Approximate values: calculated results with some random noise added.

The energy relative to the main interface site (in place of Si, in the interior of Si) for Pb in place of Ge or Si at the interface of Si0.5Ge0.5 on Si(110) (1.19×10¹⁴ per cm²) (remark: the alloy is an ordered stand-in), according to approximate DFT (r2SCAN), is about -0.01 eV.
What does approximate hybrid DFT (HSE06) give for the binding energy (positive if they attract) (Mg_Ga(-1) + S_O(+4) → Mg_Ga–S_O(+3)) of a Mg–S defect pair (Mg_Ga–S_O) in monoclinic Ga2O3 (remark: S_O(+4) may not be converged; the host may rearrange around S_O(+4))? about 2.2 eV.
The approximate DFT (r2SCAN) energy relative to the main interface site (in place of Si, in the seventh atomic layer of Si) for substitutional Se on the Si site at the GaP/Si(001) interface (at a coverage of 1.69 × 10¹⁴ atoms cm⁻²) is 0.17 eV.
The table lists the approximate DFT (r2SCAN) segregation energy per defect for a (10-11) grain boundary in Ru with C at interstitial site 1, in a 3-fold supercell as about -0.47 eV.
Using approximate r2SCAN+rVV10 with HSE06 band edges, we find that the conduction offset (film less substrate) for I-42d MgGeAs2(100) on P63/mmc Sc2O2S(0001) is -0.45 eV.
Approximate r2SCAN+rVV10 with HSE06 band edges electron barrier from the lower sheet into the upper for Ca(OH)2 on SnS: 2.29 eV.
In this work, the electron barrier for the LaS–3C-SiC (110) interface (remark: this method failed its lab check) at the approximate r2SCAN with HSE06 band edges level is 0.54 eV.
The transition level below conduction band (+1/0) that approximate hybrid DFT (HSE06) assigns to a N–Si defect pair (N_O–Si_Ga) in monoclinic Ga2O3 is about 2.18 eV.
Modelling Ge on Al's site next to Li on Al's site in wurtzite AlN (P63mc) with approximate hybrid DFT (HSE06), one finds that the transition level above valence band (0/-1) is about 1.62 eV.
In approximate HSE06 + SOC, the electron barrier from the first layer into the second associated with GaAs0.5Sb0.5/In0.25Al0.75As0.8125Sb0.1875 on InP(001) is 0.40 eV.
Modelling tetragonal ZnSiAs2 (100) on an orthorhombic CaZrO3 (010) substrate with approximate r2SCAN+rVV10, one finds that the work of separation is 0.93 J/m².
In the approximate hybrid DFT (HSE06) description of Hf on La's site in hexagonal La2O3 (P-3m1) (remark: a level of Hf_La(0) may be missing), the metastable transition level below conduction band (0/-1) is -0.12 eV.
For Se on Si's site next to Sn on Si's site in diamond cubic Si (Fd-3m), the binding energy (positive if they attract) (Se_Si(+2) + Sn_Si(0) → Se_Si–Sn_Si(+2)) at the approximate hybrid DFT (HSE06) level of theory is about 0.6 eV.
